## AgLaScZn (space group F-43m)
ML-r²SCAN results
absorptive part of the interband relative permittivity at 1.25 eV: 20.6

## Ir2MoNb3Si2Sn4 (space group P3m1)
ML-r²SCAN results
minimum unscreened ħω_p over polarizations: 1.69 eV

## C2MnNTi4 (space group R-3m)
ML-r²SCAN results
absorptive part of the interband relative permittivity at 1.5 eV: 21.1

## BaS8V2Zn2 (space group P-1)
ML-r2SCAN+U+rVV10 results
largest atomic magnetic moment: 1.26 μ_B